Every entry in this file is a machine-learned estimate of what the listed functional would return, not a calculated or measured result. Some random noise has been added.

Surrogate DFT-r2SCAN predicts the segregation energy per dopant atom for tungsten at an interstitial site where Sn meets Si(111) (remark: an idealized interface) to be about -1.2 eV.
[surrogate DFT-r2SCAN] The segregation energy per dopant atom for the gold interstitial placed at the a-Nb2O5-on-Si(001) interface (remark: an idealized interface; a learned potential made the glass) is about -3.0 eV.
We report the surrogate DFT-r2SCAN dopant segregation energy (positive if the dopant prefers the semiconductor interior to every interface site) for an interstitial molybdenum atom at the interface between Ir and Si(001) (remark: an idealized interface) as -2.2 eV.
For reference, the surrogate DFT-r2SCAN dopant segregation energy for a single boron interstitial sitting between the Ta3Sn film and the Si(110) surface (remark: an idealized interface) is -4.3 eV.
For an interface between Na and Si(001) containing gold at an interstitial site (remark: an idealized interface), we find the surrogate DFT-r2SCAN minimum segregation energy (interface minus semiconductor interior, at the most favourable site) to be -3.23 eV.
Turning to a single nitrogen interstitial in the interfacial region of AuGa (relaxed from COD 9008926)/Ge(110) (remark: an idealized interface), the surrogate DFT-r2SCAN segregation energy (negative when the best interface site is more stable than a site inside the semiconductor) amounts to -2.4 eV.
